Compound & Space group & Case & Functional & Migration barrier [eV] \\
\hline
La3BiTe2 & Cmmm & La migration by the vacancy mechanism, path: the easiest & ML-r2SCAN+rVV10 on a learned potential's paths & 2.0 \\
Gd6TeO12 & R-3 & Gd migration by the vacancy mechanism, charge: 3, path: the easiest & ML-r2SCAN on a learned potential's paths & 2.7 \\